ML estimates (not calculations)

* orthorhombic Lu$_2$O$_6$W in P2$_1$2$_1$2$_1$, Cu-for-O substitution: ML-hybrid DFT (HSE06) (remark: further charges may be stable) acceptor ionization energy (0/-) 3.99 eV
* Cd4AgAuO6 in R-3c, F on O's site: ML-DD-RSH-CAM (remark: further charges may be stable) acceptor ionization energy (0/-) 2.16 eV
* Li2Pt(IO3)6 in P3, interstitial H: ML-hybrid DFT (HSE06) (remark: further charges may be stable) acceptor ionization energy (0/-) 2.75 eV
* BiOCl in P4/nmm, Zr on Bi's site: ML-r2SCAN+rVV10 with HSE06 band edges (remark: further charges may be stable) acceptor ionization energy (0/-) 3.73 eV
* orthorhombic BeN$_2$Si in Pna2$_1$, Ag-for-Be substitution: ML-hybrid DFT (HSE06) (remark: further charges may be stable) acceptor ionization energy (0/-) 1.95 eV
* PdF4 in Fdd2, O on F's site: ML-DD-RSH-CAM (remark: further charges may be stable) acceptor ionization energy (0/-) 4.36 eV
* cubic NaPrTe$_2$ in Fd$\bar{3}$m, Mg-for-Pr substitution: ML-hybrid DFT (HSE06) (remark: further charges may be stable; 4f levels left out) acceptor ionization energy (0/-) 0.16 eV
* CuGa3As2Se2 in P-4m2, O on As's site: ML-DD-RSH-CAM (remark: further charges may be stable) acceptor ionization energy (0/-) 1.04 eV
* KSc2Al2SeF11 in I41/a, interstitial Al: ML-r2SCAN+rVV10 with HSE06 band edges (remark: further charges may be stable) acceptor ionization energy (0/-) 4.45 eV
* tetragonal FLaO in P4/nmm, Mg-for-La substitution: ML-hybrid DFT (HSE06) (remark: further charges may be stable) acceptor ionization energy (0/-) 0.85 eV
* KIn2PTe2 in P-4m2, potassium-on-tellurium antisite: ML-r2SCAN with HSE06 band edges (remark: further charges may be stable) acceptor ionization energy (0/-) 0.93 eV
* tetragonal As$_4$Ga$_2$SiZn in I$\bar{4}$2m, N-for-As substitution: ML-r2SCAN with HSE06 band edges (remark: further charges may be stable) acceptor ionization energy (0/-) 1.34 eV